Rough figures, taken from calculations and perturbed at random

Calculations on the vacancy-chlorine pair (VO–ClO) in alpha-Al2O3 with approximate HSE06 (remark: the host may rearrange around Cl_O–v_O(-1)) yield a charge-state transition level (0/−) referenced to the VBM of 7.56 eV.
With approximate HSE06, we obtain for the vacancy-arsenic pair (VGe–AsGe) in rutile GeO2 (P42/mnm) (remark: the host may rearrange around As_Ge–v_Ge(0); As_Ge–v_Ge can rearrange into a lower defect) a charge-state transition level (0/2−) referenced to the VBM of 1.62 eV.
Calculations on Mg on Zr's site next to Sc on Zr's site in monoclinic ZrO2 (P21/c) with approximate HSE06 (remark: the host may rearrange around Mg_Zr–Sc_Zr(0)) yield a charge-state transition level (0/−) referenced to the VBM of 1.26 eV.